# Neural-network predictions for possibly hypothetical materials (not first-principles results)

Formula, Theory, Result
Sr3P2O8 (0001) [R-3m]/InSe (0001) [R3m] stack, ML-r2SCAN+rVV10 with HSE06 band edges, valence-band offset (Sr3P2O8 minus InSe) -0.06 eV
"BaTiO3 (010) [Amm2]/ZnSiO3 (100) [C2/c] stack, lattice match 2", ML-r2SCAN+rVV10 with HSE06 band edges, valence-band offset (BaTiO3 minus ZnSiO3) 0.81 eV